Values estimated by a neural network for materials that may not exist.

tetragonal Ni3Pd3RuPt intermetallic in P4mm, #99 was studied in ML-r²SCAN, where its reflectance (650 nm) equals 75.2 %.
triclinic US2Br2 in P-1, #2 was studied in ML-r2SCAN+rVV10, where its largest spin moment within a sphere equals 1.96 μB.
orthorhombic Ti4CoNi3 intermetallic in Pmma, #51 was studied in ML-r²SCAN, where its states at Fermi level equals 0.89 per eV per atom.
rhombohedral potassium lanthanum oxide (KLaO2) in R-3m, #166 was studied in ML-r2SCAN+rVV10 shifted to the HSE06 gap, where its birefringence at long wavelengths equals 0.096.
Within ML-r2SCAN+rVV10 shifted to the HSE06 gap, triclinic Si14H16 in P-1, #2 is found to have a direct absorption at 589 nm of 0.0 per μm.
Pnma Pt3Ge2(100) on P-6m2 MoC(10-10) was studied in ML-r2SCAN+rVV10, where its contact potential equals -0.38 eV.
orthorhombic ordered ScGe0.25Si0.75 in Pmm2, #25 was studied in ML-r²SCAN, where its interband ε2 (1.5 eV) equals 14.5.
Within ML-r2SCAN+rVV10 shifted to the HSE06 gap, triclinic BiCsP2S7 in P1, #1 is found to have a refractive index at long wavelengths of 2.38.
Within ML-r²SCAN, Ac2Er6Zn4SiS18 in P2/m (at 300 K) is found to have a lattice thermal diffusivity of 0.93 mm²/s.
Within ML-r2SCAN+rVV10, orthorhombic Ag4Na4Si2Te9 in Pbam, #55 is found to have an elastic constant (C44) of 10.8 GPa.
triclinic Al9PrBaAs4O22 in P-1, #2 was studied in ML-r2SCAN shifted to the HSE06 gap, where its Abbe number equals 44.1.
Within ML-r²SCAN, monoclinic LaAuAg11 intermetallic in C2/m, #12 is found to have a reflectance (633 nm) of 75.3 %.
Within ML-r2SCAN+rVV10, orthorhombic lanthanum manganese cobalt phosphide (La40MnCo7P16) in Pbam, #55 is found to have an interband ε2 (0.5 eV) of 65.
orthorhombic scandium nickel germanide (Sc6Ni5Ge) in Cmmm, #65 was studied in ML-r²SCAN, where its hydrostatic bulk modulus equals 113 GPa.
Ca3Hf2TaLa6 in C2/m was studied in ML-r²SCAN, where its lowest plasmon equals 10.7 eV.
tetragonal U4Na2K3Cs3Se12 in P4/mmm, #123 was studied in ML-r2SCAN+rVV10, where its resistivity times mean free path along best axis equals 202 ×10⁻¹⁶ Ω m².
Within ML-r²SCAN, hexagonal UPdZn intermetallic in P-62m, #189 is found to have an elastic constant (C33) of 143 GPa.
Within ML-r2SCAN+rVV10 with HSE06 band edges, F-43m ZnS(110) on Pbcm PbO(100) is found to have a conduction offset (film less substrate) of -0.63 eV.
Nb2O5 in C2/m was studied in ML-r2SCAN+rVV10 shifted to the HSE06 gap, where its onset of direct absorption at 10 per μm equals 4.77 eV.
Within ML-r²SCAN, monoclinic barium yttrium platinum oxide (Ba4YPt3O12) in C2/m, #12 is found to have a reflectance (550 nm) of 17.4 %.
tetragonal TiNiRh4Ga2 intermetallic in P4/mmm, #123 was studied in ML-r²SCAN, where its log moment slope with log volume equals 0.88.
Ge-Se-Sb glass (37 at.% Se and 13 at.% Sb, balance Ge) was studied in ML-r2SCAN+rVV10 (remark: a learned potential made the glass), where its mean coordination equals 3.2.
Within ML-r2SCAN+rVV10, monoclinic cadmium thallium antimonide (Cd3Tl2Sb3) in C2/m, #12 is found to have a Debye temperature of 147 K.
triclinic Sn8LiRb4TeI3Br8Cl8 in P1, #1 was studied in ML-HSEsol, where its volume equals 34.1 Å³ per atom.